Surrogate-model predictions

ML-estimated r²SCAN+rVV10 gives Ga(010) deposited on ZrSi(210) (remark: this method has passed no lab check, and failed one on pairs that react) an interfacial cleavage energy of 2.1 J m-2.